crystal & symmetry & case & functional & remark & result \\
\hline
amorphous SiO$_{2}$/HfO$_{2}$ gate stack with 75% Au–25% Zr oxide dipole layer & - & - & ML-DFT-r2SCAN & a learned potential made the glass; this method failed a lab check; the HfO2 is largely crystalline & threshold-voltage change (ΔV$_{TH}$) -0.57 V \\
triclinic RbPTeO$_{5}$ & P$\bar{1}$ & - & ML-r²SCAN and HSE06 & - & electronic part of the relative permittivity (ε$_{el}$) 2.9 \\
monoclinic GeTa$_{2}$Te$_{4}$ & P2$_{1}$/c & - & ML-r²SCAN+rVV10 & - & E$_{f}$ -0.4 eV atom⁻¹ \\
monoclinic iron(III) niobate (FeNbO$_{4}$) & P2/c & neutral vacant O site (VO), O-rich & ML-DFT-HSE06 & - & E$_{f}$ 4.2 eV \\